Estimated by a model fitted to DFT

Formula, Symmetry, Case, Method, Remark, Result
polar orthorhombic HfO2, -, Mg_Hf substitutional defect immediately neighbouring the O_i defect, ML-estimated HSE06, shallow levels aren't counted, E(-2/-4) − E_VBM 2.72 eV
low quartz (SiO2), -, Be on Si's site next to a vacancy of Si, surrogate HSE06, shallow levels aren't counted, thermodynamic charge transition level (+1/0) from the valence band 0.57 eV
θ-Al2O3, -, N interstitial beside a Si atom occupying an Al site, estimated HSE06, shallow levels aren't counted, location of ε(+2/+1) above the valence band edge 1.56 eV
α-quartz GeO2, P3121, Mg at a site normally held by Ge directly beside Se substituting for O, ML-estimated HSE06, shallow levels aren't counted, position of the -1/-2 level above the VBM 3.95 eV
"Hf0.5Zr0.5O2 in hafnia's polar orthorhombic form, with Hf and Zr in alternate (001) planes", -, Ta in place of one Hf atom paired with a Mn_i interstitial, estimated HSE06, shallow levels aren't counted, position of the +2/+1 level above the VBM 3.44 eV
monoclinic ZrO2, -, Si_O-V_Zr pair, ML-estimated HSE06, shallow levels aren't counted, energy of the 0/-1 transition above the valence band top 3.53 eV
silicon, -, beryllium atom occupying a silicon site paired with a Sn_Si substitution, ML-estimated HSE06, shallow levels aren't counted, thermodynamic -1/-2 level above the valence band 0.4 eV